Approximate values from a learned model for known or invented materials.

According to ML-r²SCAN on a learned potential's paths, vacancy-mediated Sn self-diffusion in orthorhombic Sn4Cu (space group Ccce) (path: the easiest) has a diffusion barrier of 0.25 eV. According to ML-HSE06 on a learned potential's paths, vacancy-mediated Li self-diffusion in rhombohedral V7TaLi8O24 (space group R3) (ion charge: 1, path: the easiest) has a diffusion barrier of 0.93 eV. According to ML-HSE06 on a learned potential's paths, diffusion of interstitial Sr in hexagonal Nb4SrO11 (space group P6322) (ion charge: 2, path: the easiest) has a diffusion barrier of 1.70 eV. At the ML-HSE06 on a learned potential's paths level, Ga migration by the vacancy mechanism in Ba2PrGaSe5 (space group Cmc21) (charge: 3, path: the easiest) shows a diffusion barrier of 1.10 eV. At the ML-r²SCAN on a learned potential's paths level, vacancy-mediated Te self-diffusion in hexagonal OTa3Te6 (space group P63/mcm) (path: the easiest) shows a diffusion barrier of 1.23 eV. At the ML-HSE06 on a learned potential's paths level, diffusion of interstitial La in rhombohedral AcLa3O6 (space group R-3) (ion charge: 3, path: the easiest) shows a diffusion barrier of 1.17 eV. At the ML-HSE06 on a learned potential's paths level, vacancy-mediated Zn self-diffusion in cubic Zn8Sb2Te2Se9 (space group Fm-3m) (ion charge: 2, path: the easiest) shows a diffusion barrier of 0.87 eV. At the ML-r²SCAN on a learned potential's paths level, vacancy-mediated Sr self-diffusion in rhombohedral Zr7Sr2O16 (space group R-3) (ion charge: 2, path: the easiest) shows a diffusion barrier of 1.43 eV. According to ML-r²SCAN on a learned potential's paths, diffusion of interstitial Cs in monoclinic Tl3Cs2F5 (space group C2/m) (ion charge: 2, path: the easiest) has a diffusion barrier of 0.17 eV. At the ML-HSE06 on a learned potential's paths level, Sr migration by the interstitial mechanism in Sr5Sn2P6 (space group Pbam) (charge: 2, path: the easiest) shows a diffusion barrier of 0.80 eV. At the ML-r²SCAN on a learned potential's paths level, diffusion of interstitial Sb in orthorhombic YSb (space group Cmcm) (path: the easiest) shows a diffusion barrier of 0.44 eV. At the ML-r²SCAN on a learned potential's paths level, vacancy-mediated Cu self-diffusion in tetragonal Sn2ZnCdCu4S8 (space group P-42m) (ion charge: 1, path: the easiest) shows a diffusion barrier of 1.10 eV. At the ML-HSE06 on a learned potential's paths level, vacancy-mediated Y self-diffusion in triclinic NbYO4 (space group P-1) (ion charge: 2, path: the easiest) shows a diffusion barrier of 2.50 eV. At the ML-HSE06 on a learned potential's paths level, Li migration by the vacancy mechanism in Na8Li4HfNb7O24 (space group Pnma) (charge: 1, path: the easiest) shows a diffusion barrier of 1.23 eV. At the ML-r²SCAN on a learned potential's paths level, diffusion of interstitial Mg in cubic Mg3CdSe4 (space group P-43m) (ion charge: 2, path: the easiest) shows a diffusion barrier of 0.96 eV. At the ML-r²SCAN+rVV10 on a learned potential's paths level, vacancy-mediated S self-diffusion in trigonal BiLi7Rb4S4 (space group P-3) (ion charge: -2, path: the easiest) shows a diffusion barrier of 1.62 eV.